## AcSbF8 [P21/m, #11]
ML-r²SCAN results
hole effective mass m_p*: 12.7 m_0

## Cd5OS4 [I4, #79]
ML-HSE06 results
predicted E_g: 1.24 eV

## Zn(0001) on VN(110) (rock salt structure)
ML-r2SCAN+rVV10 results
remark: this method failed a lab check
ideal work of separation: 2.01 J/m^2

## MnCa4 [I4/m, #87]
ML-PBEsol results
bulk resistivity at room temperature: 27.7 μΩ·cm

## TiO(BrO3)2(110) surface [Cmc21, #36]
ML-r2SCAN+U+rVV10 results
ionization potential: 8.09 eV

## Sr3Pb2O7 [Cmc21, #36]
ML-r²SCAN results
bulk modulus K: 109 GPa

## Ca6Sn5Ga [Cmmm]
ML-r²SCAN results
shear modulus μ: 24.3 GPa

## BeAl2TiO6(001) surface [Pnma, #62], from the bulk band edges
ML-r2SCAN+U results
ionization potential: 7.70 eV

## In0.0625Ga0.9375As/Al0.5Ga0.5P interface, coherently strained to (001)-oriented GaP
ML-HSE06+SOC results
remark: this method failed a lab check
conduction-band edge of Al0.5Ga0.5P above that of In0.0625Ga0.9375As: -0.15 eV

## NdSb3Te6 [R3m, #160]
ML-HSE06 results
remark: 4f levels left out
predicted E_g: 0.72 eV

## Na2LiP7 [P-1, #2]
ML-r2SCAN and r2SCAN+rVV10 results
ε_∞: 5.89

## MgSe [F-43m, #216], point defect P_Se, at the allowed chemical potentials that minimize its formation energy
ML-r2SCAN+rVV10 with HSE06 band edges results
remark: further charges may be stable
defect formation energy at mid-gap: 1.26 eV

## monolayer SnSe2 on Ru(10-10)
ML-r2SCAN+rVV10 results
energy per unit area to separate the interface into unrelaxed slabs: 6.08 J/m^2

## Pb2TeCl2 [P-3m1]
ML-HSEsol results
static dielectric constant κ: 52.0

## ZnCdGe2Se2O2 [P-4m2, #115], oxygen interstitial migration, path: the easiest
ML-r2SCAN+rVV10 on a learned potential's paths results
migration energy ΔE_m: 0.56 eV

## Bi2PdO4 [P4/ncc, #130], oxygen vacancy (V_O) diffusion, ion charge: -2, path: the easiest
ML-HSE06 on a learned potential's paths results
migration energy ΔE_m: 0.71 eV

## Pr2C2S [C2/c, #15]
ML-r2SCAN+rVV10 results
bulk modulus K: 84 GPa

## LaOF [P4/nmm, #129], point defect Co_La, at the allowed chemical potentials that minimize its formation energy
ML-r2SCAN with HSE06 band edges results
remark: further charges may be stable
defect formation energy at mid-gap: 1.13 eV

## NbCrGaC [P-6m2, #187]
ML-r²SCAN results
shear modulus μ: 104 GPa

## C14H11ClO2 [P-1]
ML-r²SCAN results
hole effective mass m_p*: 9.0 m_0

## TiAl3(112) contact to BAs(110)
ML-r2SCAN+rVV10 with HSE06 band edges results
remark: this method failed a lab check
n-type Schottky barrier height: 1.28 eV

## Ba4As2O(001)/ScVO4(100) heterojunction
ML-r2SCAN+rVV10 with HSE06 band edges results
valence-band edge of Ba4As2O above that of ScVO4: 3.77 eV

## amorphous yttrium-nitrogen (76 at.% Y and 24 at.% N)
ML-r²SCAN results
remark: a learned potential made the glass
per-atom formation energy: -0.67 eV per atom

## PH4AlF4 [P-4, #81]
ML-r2SCAN+rVV10 results
ΔE_f: -1.96 eV per atom

## AgBO2 [I-42d, #122], neutral point defect V_Ag, silver-rich environment
ML-r²SCAN results
E_f: 0.26 eV

## amorphous Si21.4Sc16.8O49.4N12.4
ML-r²SCAN results
remark: a learned potential made the glass
ΔE_form: -2.83 eV per atom

## Al0.0625Ga0.9375As/In0.5625Al0.4375As interface, coherently strained to (001)-oriented InP
ML-HSE06+SOC results
remark: this method failed a lab check
valence-band edge of Al0.0625Ga0.9375As above that of In0.5625Al0.4375As: 0.36 eV

## ZnCoGeO4 [P4122, #91]
ML-r2SCAN+U results
hole effective mass m_p*: 7.9 m_0

## SrCaMgWO6 [Pc, #7]
ML-HSE06 results
ε_∞: 3.85

## perovskite CaSnO3(010)/ScMnP(110) [F-43m] heterojunction
ML-r2SCAN+rVV10 with HSE06 band edges results
valence-band edge of CaSnO3 above that of ScMnP: -3.19 eV

## Ni3Ir16Pd2Pt3(110) surface [C2/m, #12]
ML-r²SCAN results
surface energy per unit area: 2.56 J/m^2

## K7BaSbTe3 [Immm, #71]
ML-r2SCAN and r2SCAN+rVV10 results
ε_∞: 4.30